formula & space group & theory & result \\
\hline
Na$_{3}$GaSnTe$_{9}$ & P4 & ML-r²SCAN+rVV10 & static permittivity 21.9 \\
Be$_{2}$Li$_{2}$Mo$_{3}$O$_{12}$ & P2$_{1}$2$_{1}$2$_{1}$ & ML-r²SCAN+U & predicted band gap 4.32 eV \\